Estimated by a model fitted to DFT

Compound & Method & Remark & Result \\
\hline
Au(110)/ScNbO$_{4}$(110) interface & ML-estimated r2SCAN+rVV10 & this method failed a lab check: work of separation & work of interfacial separation 0.74 J m-2 \\
I-4 Zr3Te(100) on Pm-3m SrTiO3(110) & ML-estimated r2SCAN+rVV10 & this method failed a lab check: work of separation & work of interfacial separation 2.17 J m-2 \\
Fm-3m Rb2SnCl6(110) on F-43m CdS(110) & ML-estimated r2SCAN+rVV10 & - & work of interfacial separation 0.22 J m-2 \\
Pnma PrScO3(100) on F-43m HfPdSn(110) & ML-estimated r2SCAN+rVV10 & - & work of interfacial separation 1.87 J m-2 \\
Ba$_{3}$SnO(110)/Ti$_{2}$AlN(0001) interface & ML-estimated r2SCAN+rVV10 & - & work of interfacial separation 1.61 J m-2 \\
Ir(001)/Sr-terminated SrVO$_{3}$(001) (cubic perovskite structure) & ML-estimated r2SCAN+rVV10 & this method has passed no lab check, and failed one on pairs that react & work of separation (WoS) 1.6 J m-2 \\
SrMg$_{2}$Bi$_{2}$(0001)/Pb$_{2}$ZrTiO$_{6}$(110) [perovskite (100)] interface & ML-estimated r2SCAN+rVV10 & - & work of interfacial separation 1.25 J m-2 \\
Rh(111)/ReB$_{2}$(11$\bar{2}$0) (rhenium diboride structure) & ML-estimated r2SCAN+rVV10 & this method has passed no lab check, and failed one on pairs that react & work of separation (WoS) 5.24 J m-2 \\
Pm-3m HoRh(111) on Pm-3m RbAu(110) & ML-estimated r2SCAN+rVV10 & this method failed a lab check: work of separation & work of interfacial separation 1.4 J m-2 \\
CaZnF$_{4}$(101)/CaWO$_{4}$(101) interface & ML-estimated r2SCAN+rVV10 & - & work of interfacial separation 1.75 J m-2 \\
Ni$_{2}$Si(100)/ScGe$_{2}$(021) interface & ML-estimated r2SCAN+rVV10 & - & work of interfacial separation 3.19 J m-2 \\
ScAl$_{3}$(110)/FePd(001) interface & ML-estimated r2SCAN+rVV10 & - & work of interfacial separation 3.89 J m-2 \\